{"compound": "Ba2TiSiP4 (100) surface", "space_group": "#5", "method": "ML-r2SCAN", "ionization energy [eV]": 4.15}
{"compound": "SrCaH8N4 (110) surface", "space_group": "#38", "method": "ML-r2SCAN", "ionization energy [eV]": 4.34}
{"compound": "KIn5Pt2(FeO3)8 (0001) surface", "space_group": "#176", "method": "ML-r2SCAN", "ionization energy [eV]": 4.40}
{"compound": "K2ThMo3O12 (110) surface", "space_group": "#15", "method": "ML-r2SCAN", "ionization energy [eV]": 6.99}
{"compound": "EuSrI4 (100) surface", "space_group": "#10", "method": "ML-r2SCAN+U+rVV10", "ionization energy [eV]": 4.62}
{"compound": "NaLi3Mg4F12 (110) surface", "space_group": "#204", "method": "ML-r2SCAN", "ionization energy [eV]": 8.61}
{"compound": "Ba2Bi2Te5", "space_group": "P21", "system": "(001) surface", "method": "ML-r2SCAN", "ionization energy [eV]": 5.19}
{"compound": "Sr2Si3O8 (001) surface", "space_group": "#4", "method": "ML-r2SCAN", "ionization energy [eV]": 5.40}
{"compound": "HgCdZn2S4 (102) surface", "space_group": "#121", "method": "ML-r2SCAN", "ionization energy [eV]": 6.17}
{"compound": "SrHf4NbZn2N9 (010) surface", "space_group": "#15", "method": "ML-r2SCAN", "ionization energy [eV]": 3.94}
{"compound": "SnNbV2O9F (001) surface", "space_group": "#85", "method": "ML-r2SCAN+U+rVV10", "ionization energy [eV]": 9.10}
{"compound": "La2InMo3N9 (-221) surface", "space_group": "#2", "method": "ML-r2SCAN", "ionization energy [eV]": 5.23}
{"compound": "Ga2AlAsTe3", "space_group": "Cm", "system": "(010) surface", "method": "ML-r2SCAN", "ionization energy [eV]": 5.17}
{"compound": "K3Ag3P2", "space_group": "R-3m", "system": "(0001) surface", "method": "ML-r2SCAN+rVV10", "ionization energy [eV]": 2.57}
{"compound": "Si2Bi2Te2Se2S", "space_group": "P-3m1", "system": "(01-11) surface", "method": "ML-r2SCAN+rVV10", "ionization energy [eV]": 4.80}
{"compound": "YCoB2O6 (011) surface", "space_group": "#60", "method": "ML-r2SCAN", "ionization energy [eV]": 6.39}